| Compound | Symmetry | System | Theory | Remark | Result |
|---|---|---|---|---|---|
| NbSe2(0001)/FeBO3(10-14) | - | - | ML-r²SCAN+rVV10 with HSE06 band edges | this method failed a lab check | Ec − EF at the interface 1.47 eV |
| Sr2ScIr4Sn3 | P-4m2 | - | ML-r2SCAN | - | Drude plasma energy ħΩ_p 2.98 eV |
| Ba5Y8Ni4O21 | I4/m, no. 87 | - | ML-r²SCAN+U | - | electron effective mass 3.1 m₀ |
| Mg3ZnP | Pm-3m | (100) surface | ML-RPBE | - | RPBE Ead(CO) -0.43 eV |
| Ti4GeSi3 | P21/m | (100) surface | ML-r2SCAN | - | γ_surf 1.86 J m⁻² |
| Sb(0001)/rock salt-type BaO(110) | - | - | ML-r²SCAN+rVV10 | this method failed a lab check | reversible work per unit area to separate the interface into two free surfaces 0.78 J m⁻² |
| (1 1 0)-oriented Zr2WGa surface | P42/nbc, no. 133 | - | ML-r2SCAN | - | WF 4.25 eV |
| LiCuGe2Cl6 | P1 | - | ML-r2SCAN | - | shear modulus μ 4.85 GPa |
| FeV(PO4)2(OH)2 | P-1, no. 2 | - | ML-r²SCAN+U | - | electron effective mass 6.2 m₀ |
| KSrBAs2O8 | Cc, no. 9 | - | ML-r2SCAN | - | high-frequency dielectric constant 2.69 |
| (1 1 2)-oriented MgIr3 surface | I4/mmm, no. 139 | - | ML-RPBE | - | RPBE Ead(OH) -0.08 eV |
| non-crystalline Sn0.08Ge0.45Se0.47 | - | - | ML-r²SCAN with HSE06's shift | a learned potential made the glass; this method failed a lab check | estimated Tauc band gap 0.71 eV |
| Zn3SSe2 | Cc | - | ML-r²SCANh | - | estimated VBM–CBM gap 2.75 eV |
| non-crystalline Ba0.79Ta0.17Sc0.04O1.275 | - | - | ML-r2SCAN | a learned potential made the glass | zero-frequency dielectric constant 16.6 |
| TaN(100)/monolayer PdSe2 contact | - | - | ML-r²SCAN+rVV10 with HSE06 band edges | this method failed a lab check | Ec − EF at the interface 0.98 eV |
| Li5BiO4 | C2/m | - | ML-r2SCAN | - | electron effective mass 0.89 m₀ |
| (0 1 1)-oriented Zr6WRh5 surface | Immm, no. 71 | - | ML-r2SCAN | - | γ_surf 2.03 J m⁻² |
| junction between β-(Al0.125Ga0.875)2O3 and β-Al0.5In0.5GaO3 (substrate: β-Ga2O3(−201)) | - | - | an ML model of a dielectric-dependent hybrid + SOC | this method failed a lab check | ΔEc (second layer relative to the first layer) -0.07 eV |
| (2 0 1)-oriented Gd2MgO4 surface | C2/m, no. 12 | from the bulk band edges | ML-r2SCAN | - | ionization energy 5.76 eV |
| NiGe(101)/BaMg2P2(0001) | - | - | ML-r²SCAN+rVV10 with HSE06 band edges | this method failed a lab check | Ec − EF at the interface 0.46 eV |
| chalcopyrite BeSiP2 | - | Be_Si + Si_Be antisite pair, charge: 0 | ML-r2SCAN | - | antisite pair formation energy (nearby sites) 1.06 eV |
| SrCN2(01-12) covered by LaGaO3(001) | - | - | ML-r²SCAN+rVV10 | this method failed a lab check | work per unit area to separate the interface into two free surfaces 1.27 J m⁻² |
| WOCl4 | I4, no. 79 | chlorine vacancy | ML-DD-RSH-CAM | further charges may be stable | (+/0) CTL above the VBM 2.79 eV |
| Sr12Ca3As4P6 | R3m, no. 160 | - | ML-r²SCAN+rVV10 | - | shear modulus μ 24.0 GPa |